Output of a DFT surrogate

Formula  Symmetry  Theory  Resistivity times mean free path [×10⁻¹⁶ Ω m²]
orthorhombic Zr₃Ti₄Zn₂  Cccm  ML-r²SCAN  23.4
tetragonal BaCaRuO₄  I4mm  ML-r²SCAN  30.8